ML-r2SCAN with HSE06 band edges predicts that Gd on the Ag site in Ag6W10O33 (P-1) (remark: further charges may be stable; 4f levels left out) has a (0/+1) donor level above the valence band of 2.71 eV.
ML-r2SCAN meta-GGA predicts that La8Y2Ga2N8O3 (C2/m) has an estimated energy gap of 0.00 eV.
ML-r2SCAN meta-GGA predicts that C5RhCo4 (I422) has an ω_p of 2.89 eV.
ML-HSE06 + SOC predicts that a GaAs0.0625Sb0.9375/In0.1875Al0.125Ga0.6875Sb heterostructure on InAs(001) (remark: this method failed a lab check) has a conduction band step from GaAs0.0625Sb0.9375 to In0.1875Al0.125Ga0.6875Sb of 0.13 eV.
ML-HSE06 + SOC predicts that a GaAs0.25Sb0.75/In0.625Al0.375As0.8125Sb0.1875 heterostructure on InP(001) (remark: this method failed a lab check) has a valence band step from In0.625Al0.375As0.8125Sb0.1875 to GaAs0.25Sb0.75 of 0.52 eV.
ML-r2SCAN+rVV10 predicts that Fm-3m K2SnCl6(111) on Fm-3m Cu(111), fit 2 (remark: this method failed a lab check) has a work of separation W_sep of 0.79 J m⁻².
ML-HSE06 + SOC gives a GaP0.6875Sb0.3125/Hg0.1875Zn0.8125S heterostructure on GaP(001) (remark: this method failed a lab check) a conduction band step from GaP0.6875Sb0.3125 to Hg0.1875Zn0.8125S of -0.19 eV.
ML-r2SCAN+rVV10 predicts that a neutral Te vacancy in Ag2ZnSnTe4 (I-42m) (Te-rich) has a formation energy E_f of 1.53 eV.
ML-RPBE predicts that the (10-12) surface of Ta5AuC4 (P63/mmc) has a RPBE ΔE_ads(*H) of -0.87 eV.
ML-r2SCAN meta-GGA predicts that Ca2YTaIn2Si3Ni5 (P4mm) has a modulus of elasticity in shear of 46.5 GPa.
ML-r2SCAN+rVV10 predicts that amorphous Ge51Te32Sr17 oxide (remark: a learned potential made the glass) has a Young's modulus of 51.6 GPa.
ML-r2SCAN with HSE06 band edges gives a vacancy on the Li sublattice in Li3Mg5GeSb3 (R3m) (remark: further charges may be stable) a (0/+1) donor level above the valence band of 0.01 eV.
ML-r2SCAN meta-GGA predicts that a dilute Au impurity in Mn (I-43m) has a heat of solution ΔH_sol from the pure element of -0.39 eV.
ML-r2SCAN on a learned potential's paths predicts that Ti diffusion via vacancies in Ti3VGa2 (Cmmm) (path: the easiest) has an activation barrier for hopping of 0.85 eV.
ML-r2SCAN with HSE06 band edges gives a Eu contact to AlN(10-10) (remark: this method failed a lab check) a Schottky barrier Φ_n of 2.52 eV.
ML-r2SCAN+rVV10 predicts that a dilute Nb impurity in P (R-3m) has a heat of solution ΔH_sol from the pure element of 0.29 eV.